Surrogate-model predictions

estimated HSE06 predicts that Ag on Hf's site next to N on O's site in HfZrO4 [Pc] (an ordered alloy) has a pair binding energy (Ag_Hf(-3) + N_O(-1) → Ag_Hf–N_O(-4)) of -0.48 eV. ML-predicted HSE06 gives one Y atom in place of a host Al atom and Nb at a site normally held by Al on neighbouring sites in wurtzite AlN an energy lowering upon pairing, Nb_Al(-2) + Y_Al(0) → Nb_Al–Y_Al(-2) of 0.54 eV. ML-estimated HSE06 predicts that interstitial Cu and the B_Hf substitutional defect on neighbouring sites in m-HfO2 has a binding energy in the neutral charge state of 5.68 eV. estimated HSE06 gives Sn substituting for Al beside Ca on the Al site in α-Al2O3 [R-3c] a binding energy with the Fermi level at mid-gap of 0.62 eV.